Estimates for ideal, clean interfaces

According to ML-predicted r²SCAN+rVV10, orthorhombic Sr3Sn2O7 (100) on an orthorhombic barium titanate (010) substrate has a work of separation of 0.69 J/m². At the ML-predicted r²SCAN+rVV10 level, CuAu (101) bonded to BaO-terminated barium titanate (001) (remark: this method failed a lab check: a work of adhesion's change between two substrates) shows a work of separation of 0.74 J/m².